Surrogate-model predictions

{"compound": "beta-Si3N4", "space_group": "P63/m", "system": "Zr on Si's site next to interstitial K", "method": "ML-predicted HSE06", "binding energy (positive = bound) for neutral pair from neutral constituents [eV]": 2.02}
{"compound": "alpha-quartz silica", "space_group": "P3_221", "system": "F substitutional on O paired with an interstitial Li atom", "method": "ML-estimated HSE06", "binding energy (positive = bound) for p-type limit, E_F = E_v [eV]": -1.11}
{"compound": "diamond cubic Si", "space_group": "Fd-3m", "system": "interstitial Cr next to interstitial Ni", "method": "ML-HSE06", "binding energy (positive = bound) for neutral pair from neutral constituents [eV]": 0.3}
{"compound": "monoclinic HfO2", "space_group": "P21/c", "system": "Lu on Hf's site next to Mg on Hf's site", "method": "surrogate HSE06", "binding energy (positive = bound) for Fermi level at the host's own trapped hole's level [eV]": 0.64}
{"compound": "anatase (titanium dioxide)", "system": "vacant O site paired with an interstitial Li atom", "method": "ML-HSE06", "binding energy (positive = bound) for Fermi level at the host's own trapped hole's level [eV]": -0.13}
{"compound": "hexagonal gallium nitride", "system": "In substitutional on Ga paired with an interstitial Co atom", "method": "ML-estimated HSE06", "binding energy (positive = bound) for neutral pair from neutral constituents [eV]": 0.05}
{"compound": "4H-silicon carbide", "system": "Ti substitutional on Si paired with a vanadium substitutional on Si", "method": "estimated HSE06", "binding energy (positive = bound) for Ti_Si^× + vanadium_Si′ → (Ti_Si-vanadium_Si)′ [eV]": 0.19}
{"compound": "monoclinic gallium(III) oxide", "system": "In substitutional on Ga paired with a Ta substitutional on Ga", "method": "estimated HSE06", "binding energy (positive = bound) for In_Ga^× + Ta_Ga^• → (In_Ga-Ta_Ga)^• [eV]": 0.04}
{"compound": "ordered Hf0.5Zr0.5O2", "space_group": "Pc", "system": "Na substitutional on Hf paired with a Sr substitutional on Zr, an ordered alloy", "method": "estimated HSE06", "binding energy (positive = bound) for Na_Hf′ + Sr_Zr′′ → (Na_Hf-Sr_Zr)′′′ [eV]": 0.45}
{"compound": "rhombohedral perovskite LAO", "system": "Fe substitutional on Al paired with a vacant La site", "method": "ML-predicted HSE06", "binding energy (positive = bound) for Fe_Al′ + Va_La′′′ → (Fe_Al-Va_La)′′′′ [eV]": -0.47}
{"compound": "cubic indium(III) oxide", "system": "Ba substitutional on In paired with a F substitutional on O", "method": "ML-predicted HSE06", "binding energy (positive = bound) for Fermi level at the host's own trapped hole's level [eV]": 0.16}
{"compound": "rutile germania", "system": "Ca substitutional on Ge paired with a Sn substitutional on Ge", "method": "ML-HSE06", "binding energy (positive = bound) for Ca_Ge′′ + Sn_Ge^× → (Ca_Ge-Sn_Ge)′′ [eV]": -0.07}